Approximate values from a learned model for real and hypothetical materials (not calculations).

TaCd2LaN4 [Pmn21, no. 31] / ML-r2SCAN / vibrational free energy (50 K) 56.1 meV/atom
MgCa2SbAs [Cmc21, no. 36] / ML-r2SCAN+rVV10 / vibrational free energy (50 K) 29.3 meV/atom
Co2CaO4 [Fd-3m, no. 227] / ML-r2SCAN / vibrational free energy (50 K) 78.1 meV/atom
CaNa3B5O10 [P-1, no. 2] / ML-r2SCAN / vibrational free energy (50 K) 103.3 meV/atom
SnRh8Cu3S16 [R3m, no. 160] / ML-r2SCAN / vibrational free energy (50 K) 44.1 meV/atom
YInN2 [Pmma] / ML-r2SCAN / vibrational free energy (50 K) 57.1 meV/atom
HTT NiLa2O4 / ML-r2SCAN+U / vibrational free energy (50 K) 49.9 meV/atom
Co2CaRaF8 [P-1, no. 2] / ML-r2SCAN+U / vibrational free energy (50 K) 43.1 meV/atom
Mn2NbCaBa2F14 [C2/c, no. 15] / ML-r2SCAN+U / vibrational free energy (50 K) 44.7 meV/atom
CsSbBrF3 [P-1, no. 2] / ML-r2SCAN / vibrational free energy (50 K) 31.4 meV/atom
Ni(CH4N2S)2(SCN)2 [P-1, no. 2] / ML-r2SCAN+rVV10 / vibrational free energy (50 K) 177.0 meV/atom
UTh2Gd2O10 [R-3m, no. 166] / ML-r2SCAN / vibrational free energy (50 K) 57.3 meV/atom
FeAl2SbO7 [Imma, no. 74] / ML-r2SCAN / vibrational free energy (50 K) 80.3 meV/atom
ordered Na0.5Li0.5HgS [P4/nmm, no. 129] / ML-r2SCAN / vibrational free energy (50 K) 28.2 meV/atom
TlClSe [Pnma, no. 62] / ML-r2SCAN / vibrational free energy (50 K) 15.4 meV/atom
KGdC2O6 [P-1, no. 2] / ML-r2SCAN / vibrational free energy (50 K) 97.7 meV/atom
MgP2 [Cmc21] / ML-r2SCAN / vibrational free energy (50 K) 48.1 meV/atom
K4Cu2SbP [Amm2] / ML-r2SCAN+rVV10 / vibrational free energy (50 K) 22.2 meV/atom
GaCu2Ca2 [C2/c, no. 15] / ML-r2SCAN / vibrational free energy (50 K) 24.9 meV/atom
HfCu4O4 [P-1, no. 2] / ML-r2SCAN / vibrational free energy (50 K) 51.4 meV/atom
AgGa3As2SeO [P-3m1, no. 164] / ML-r2SCAN / vibrational free energy (50 K) 34.2 meV/atom
K4MnNb2Te8 [P-1] / ML-r2SCAN+rVV10 / vibrational free energy (50 K) 18.3 meV/atom
IrRa3S5 [Immm, no. 71] / ML-r2SCAN / vibrational free energy (50 K) 27.2 meV/atom
Y10Mn13C18 [I-43m] / ML-r2SCAN / vibrational free energy (50 K) 68.1 meV/atom
Ir2BiNbBa4O12 [P-1, no. 2] / ML-r2SCAN / vibrational free energy (50 K) 50.8 meV/atom
PdMnNi2O6 [R3, no. 146] / ML-r2SCAN+U / vibrational free energy (50 K) 71.7 meV/atom
LaMg2Cd2Sb2P3 [P-4m2] / ML-r2SCAN / vibrational free energy (50 K) 30.0 meV/atom
NbCaRaN3 [P3m1, no. 156] / ML-r2SCAN / vibrational free energy (50 K) 56.2 meV/atom
Pd2Ni2CoNb5 [P4/m, no. 83] / ML-r2SCAN / vibrational free energy (50 K) 30.6 meV/atom
B2MoO6 [Ibam, no. 72] / ML-r2SCAN / vibrational free energy (50 K) 105.2 meV/atom
Cr4PbAgSe8 [F-43m, no. 216] / ML-r2SCAN / vibrational free energy (50 K) 28.3 meV/atom
Cd3Ti2P2O11 [P21, no. 4] / ML-r2SCAN / vibrational free energy (50 K) 76.8 meV/atom